Surrogate-model predictions

monoclinic HfO2, In_Hf-Fe_i by surrogate HSE -> Eb for In_Hf¹⁻ + Fe_i¹⁻ ⇌ (In_Hf-Fe_i)²⁻ (positive if bound) 0.19 eV
diamond cubic Si (space group Fd-3m), Ag on Si's site next to interstitial Cr by ML-predicted HSE -> Eb for Ag_Si⁰ + Cr_i¹⁺ ⇌ (Ag_Si-Cr_i)¹⁺ (positive if bound) 1.03 eV
GaAs (space group F-43m), Re migration by the interstitial mechanism, zinc-blende, charge 0 by ML-r²SCAN -> migration barrier 0.94 eV
Si2N2O (space group Cmc21), Ti on Si's site next to a vacancy of N by ML-HSE -> Eb for Ti_Si⁰ + V_N⁰ ⇌ (Ti_Si-V_N)⁰ (positive if bound) 1.55 eV
wurtzite AlN, vacancy-assisted diffusion of substitutional Cl on N sites, q = +1 by ML-estimated r²SCAN -> migration barrier 5.08 eV
zinc blende GaP (space group F-43m), C_Ga-N_P by ML-predicted HSE -> Eb for neutral pair from neutral constituents (positive if bound) 0.56 eV
hexagonal BN, Ta_B-V_B by surrogate HSE -> Eb for Ta_B⁰ + V_B¹⁻ ⇌ (Ta_B-V_B)¹⁻ (positive if bound) 4.46 eV
α-Al2O3 (space group R-3c), C_Al-Li_Al by ML-HSE (remark: shallow levels aren't counted) -> trap depth Ec − Et (2−/3−) 2.24 eV
alpha-quartz SiO2, Zn_Si-H_i by ML-predicted HSE (remark: shallow levels aren't counted) -> trap level Et − Ev (1+/0) 0.74 eV
zinc-blende CdTe (space group F-43m), F on Te's site next to Sc on Cd's site by estimated HSE -> Eb for neutral pair from neutral constituents (positive if bound) 0.81 eV
hexagonal La2O3 (space group P-3m1), P_La-V_La by ML-predicted HSE (remark: shallow levels aren't counted) -> trap level Et − Ev (1−/3−) 4.1 eV
monoclinic Ga2O3, Li_Ga-Fe_i by estimated HSE -> Eb for Fermi level at the host's own trapped hole's level (positive if bound) 0.8 eV
alpha-Ge, Te_Ge-Zn_Ge by estimated HSE -> Eb for Te_Ge²⁺ + Zn_Ge²⁻ ⇌ (Te_Ge-Zn_Ge)⁰ (positive if bound) 1.45 eV
rock salt TiN, vacancy-assisted diffusion of substitutional H on Ti sites by surrogate r²SCAN -> migration barrier 2.81 eV
LaAlO3 (space group R-3c), Hf migration by the interstitial mechanism, rhombohedral, charge +2 by ML-estimated r²SCAN -> migration barrier 1.63 eV
wurtzite GaN (space group P6_3mc), W_Ga-N_i by ML-predicted HSE -> Eb for neutral pair from neutral constituents (positive if bound) 2.46 eV